# Estimates from a network trained on simulations for real and hypothetical materials

the interface of GaAsSb (Sb content 25%) with AlGaAs (Al content 56.25%) (substrate: InP(001)) was studied in ML-HSE06 with spin–orbit coupling (remark: this method failed a lab check), where its valence band offset of GaAs0.75Sb0.25 with respect to Al0.5625Ga0.4375As equals 0.46 eV.
Within ML-HSE06 with spin–orbit coupling, In0.0625Al0.125Ga0.8125As/GaAs0.375P0.625 on GaAs(001) (remark: this method failed a lab check) is found to have a valence band offset of In0.0625Al0.125Ga0.8125As with respect to GaAs0.375P0.625 of 0.13 eV.
the interface of gallium phosphide with Al0.875Ga0.125As0.3125P0.6875 (substrate: GaP(001)) was studied in ML-HSE06 with spin–orbit coupling (remark: this method failed a lab check), where its valence band offset of GaP with respect to Al0.875Ga0.125As0.3125P0.6875 equals 0.24 eV.
the interface of SiGe (Ge content 90.625%) with aluminum arsenide (substrate: InP(001)) was studied in ML-HSE06 with spin–orbit coupling (remark: this method failed a lab check), where its valence band offset of Si0.09375Ge0.90625 with respect to AlAs equals 1.10 eV.
Within ML-HSE06 with spin–orbit coupling, In0.375Ga0.625As/InP on AlP(001) (remark: this method failed a lab check) is found to have a valence band offset of In0.375Ga0.625As with respect to InP of 0.48 eV.
Within ML-HSE06 with spin–orbit coupling, the interface of SiGe (Ge content 50%) with SiGe (Ge content 18.75%) (substrate: Si0.75Ge0.25(001)) (remark: this method failed a lab check) is found to have a valence band offset of Si0.5Ge0.5 with respect to Si0.8125Ge0.1875 of 0.30 eV.
Within ML-HSE06 with spin–orbit coupling, the interface of In0.1875Ga0.8125P0.625Sb0.375 with germanium (substrate: InAs(110)) (remark: this method failed a lab check) is found to have a valence band offset of In0.1875Ga0.8125P0.625Sb0.375 with respect to Ge of -0.37 eV.
Within ML-HSE06 with spin–orbit coupling, the interface of InGaSb (In content 31.25%) with In0.3125Al0.625Ga0.0625Sb (substrate: GaP0.4375Sb0.5625(110)) (remark: this method failed a lab check) is found to have a valence band offset of In0.3125Ga0.6875Sb with respect to In0.3125Al0.625Ga0.0625Sb of 0.27 eV.
the interface of Al0.125Ga0.875As0.1875Sb0.8125 with In0.875Al0.125As0.5Sb0.5 (substrate: GaSb(001)) was studied in ML-HSE06 with spin–orbit coupling (remark: this method failed a lab check), where its valence band offset of Al0.125Ga0.875As0.1875Sb0.8125 with respect to In0.875Al0.125As0.5Sb0.5 equals 0.11 eV.
the interface of indium arsenide with AlPSb (Sb content 68.75%) (substrate: InP(001)) was studied in ML-HSE06 with spin–orbit coupling (remark: this method failed a lab check), where its valence band offset of InAs with respect to AlP0.3125Sb0.6875 equals 0.03 eV.
Within ML-HSE06 with spin–orbit coupling, In0.9375Ga0.0625As/GaP0.6875Sb0.3125 on InP(001) (remark: this method failed a lab check) is found to have a valence band offset of In0.9375Ga0.0625As with respect to GaP0.6875Sb0.3125 of -0.14 eV.
the interface of InGaAs (In content 75%) with Al0.0625Ga0.9375As0.75P0.25 (substrate: ZnSe(001)) was studied in ML-HSE06 with spin–orbit coupling (remark: this method failed a lab check), where its valence band offset of In0.75Ga0.25As with respect to Al0.0625Ga0.9375As0.75P0.25 equals 0.38 eV.